Properties predicted by machine learning for known or invented materials:

| Formula | Symmetry | System | Theory | Remark | EA [eV] |
|---|---|---|---|---|---|
| rhombohedral TlDyTe2 | R-3m, no. 166 | (0001) surface, from the bulk band edges | ML-HSE06 | 4f levels left out | 2.4 |
| tetragonal silver gallium selenide | I-42d, no. 122 | (110) surface, from the bulk band edges | ML-HSE06 | - | 4.6 |
| tetragonal LuZnSbO | P4/nmm, no. 129 | (001) surface, from the bulk band edges | ML-r²SCAN | - | 3.8 |
| triclinic C10H8CdClPr3O2 | P-1, no. 2 | (010) surface, from the bulk band edges | ML-r2SCAN+rVV10 | 4f levels left out | 2.3 |
| trigonal SrNbNpO6 | P3, no. 143 | (11-20) surface, from the bulk band edges | ML-HSE06 | - | 3.7 |
| tetragonal Tl2InAlP4 | I-4, no. 82 | (100) surface, from the bulk band edges | ML-HSE06 | - | 4.2 |
| cubic Na3RhF6 | Fm-3m, no. 225 | (331) surface, from the bulk band edges | ML-r2SCAN+rVV10 | - | 3.1 |
| monoclinic MgSnZnF6 | Pm, no. 6 | (010) surface, from the bulk band edges | ML-r2SCAN+U | - | 2.3 |